Calculated results with some random noise added

compound  space group  case  functional  remark  result
4H-SiC  P63mc  P on C's site next to Ti on Si's site  approximate HSE06 hybrid DFT  -  binding energy of the complex for P_C^• + Ti_Si^× ⇌ (P_C–Ti_Si)^• (isolated defects minus complex) 0.37 eV
BN  F-43m  vacancy on the B sublattice adjacent to a H interstitial defect  approximate HSE06 hybrid DFT  -  binding energy of the complex for neutral defects (isolated defects minus complex) 7.15 eV
wurtzite AlN  P63mc  C replacing N adjacent to a vacancy on the N sublattice  approximate HSE06 hybrid DFT  -  binding energy of the complex for C_N′ + V_N^× ⇌ (C_N–V_N)′ (isolated defects minus complex) 0.51 eV
wurtzite GaN  P63mc  In on Ga's site next to interstitial F  approximate HSE06 hybrid DFT  In_Ga–F_i can rearrange into a lower defect; F_i can rearrange into a lower defect  binding energy of the complex for EF at the CBM (isolated defects minus complex) 0.28 eV
monoclinic HfO2  -  La replacing Hf adjacent to Y replacing Hf  approximate HSE06 hybrid DFT  the host may rearrange around La_Hf–Y_Hf(+1); a lower state of La_Hf–Y_Hf(+1) may be missing; the host may rearrange around La_Hf(+1)  binding energy of the complex for La_Hf^• + Y_Hf^× ⇌ (La_Hf–Y_Hf)^• (isolated defects minus complex) 1.11 eV
tetragonal SnO  -  N replacing O adjacent to a vacancy on the O sublattice  approximate HSE06 hybrid DFT  -  binding energy of the complex for EF at the VBM (isolated defects minus complex) 0.4 eV
cuprite (Cu2O)  -  Cl replacing O adjacent to a vacancy on the Cu sublattice  approximate HSE06 hybrid DFT  the host may rearrange around v_Cu(0)  binding energy of the complex for neutral defects (isolated defects minus complex) 3.11 eV
bixbyite In2O3  -  F replacing O adjacent to Mg replacing In  approximate HSE06 hybrid DFT  -  binding energy of the complex for EF at the CBM (isolated defects minus complex) 0.87 eV
α-quartz SiO2  -  F replacing O adjacent to a H interstitial defect  approximate HSE06 hybrid DFT  -  binding energy of the complex for F_O^• + H_i^• ⇌ (F_O–H_i)^•• (isolated defects minus complex) -0.73 eV
θ-Al2O3  -  F replacing O adjacent to Hf replacing Al  approximate HSE06 hybrid DFT  -  binding energy of the complex for F_O′ + Hf_Al′ ⇌ (F_O–Hf_Al)′′ (isolated defects minus complex) 2.01 eV
cubic ZnSe  -  N replacing Se adjacent to a H interstitial defect  approximate HSE06 hybrid DFT  -  binding energy of the complex for neutral defects (isolated defects minus complex) 4.39 eV
monoclinic ZrO2  P21/c  interstitial H next to interstitial O  approximate HSE06 hybrid DFT  -  binding energy of the complex for EF at midgap (isolated defects minus complex) 0.84 eV
diamond cubic Si  Fd-3m  As on Si's site next to interstitial Si  approximate HSE06 hybrid DFT  -  binding energy of the complex for EF at the VBM (isolated defects minus complex) -0.36 eV
beta-Ga2O3  C2/m  C replacing O adjacent to Cl replacing O  approximate HSE06 hybrid DFT  C_O–Cl_O(+5) may not be converged; the host may rearrange around C_O–Cl_O(+5)  binding energy of the complex for C_O^•••• + Cl_O^• ⇌ (C_O–Cl_O)^••••• (isolated defects minus complex) -1 eV
InGaZnO4  P2/m  Mg on Zn's site next to a vacancy of Zn, an ordered alloy  approximate HSE06 hybrid DFT  the host may rearrange around Mg_Zn–v_Zn(0); the host may rearrange around v_Zn(0)  binding energy of the complex for neutral defects (isolated defects minus complex) 0.01 eV
HfZrO4  Pc  Ti on Hf's site next to Y on Hf's site, an ordered alloy  approximate HSE06 hybrid DFT  -  binding energy of the complex for EF at the CBM (isolated defects minus complex) -0.11 eV
2H-MoS2  P63/mmc  Ta replacing Mo adjacent to a vacancy on the S sublattice  approximate HSE06 hybrid DFT  -  binding energy of the complex for Ta_Mo′ + V_S′ ⇌ (Ta_Mo–V_S)′′ (isolated defects minus complex) -0.43 eV
zinc-blende GaAs  -  Sn replacing Ga adjacent to Te replacing As  approximate HSE06 hybrid DFT  -  binding energy of the complex for Sn_Ga^• + Te_As^• + 2 e⁻ ⇌ (Sn_Ga–Te_As)^× (isolated defects minus complex) 0.22 eV
hexagonal GeO2  -  N replacing O adjacent to a H interstitial defect  approximate HSE06 hybrid DFT  -  binding energy of the complex for neutral defects (isolated defects minus complex) 4.65 eV
CuAu-I ordered InGaAs2  P-4m2  Sn replacing In adjacent to a H interstitial defect, ordered alloy  approximate HSE06 hybrid DFT  -  binding energy of the complex for Sn_In^• + H_i^• + 2 e⁻ ⇌ (Sn_In–H_i)^× (isolated defects minus complex) 0.18 eV
cubic InP  F-43m  Zn replacing In adjacent to a H interstitial defect  approximate HSE06 hybrid DFT  -  binding energy of the complex for neutral defects (isolated defects minus complex) 2.87 eV
wurtzite ZnO  P63mc  Sn replacing Zn adjacent to a H interstitial defect  approximate HSE06 hybrid DFT  -  binding energy of the complex for EF at the CBM (isolated defects minus complex) 0.75 eV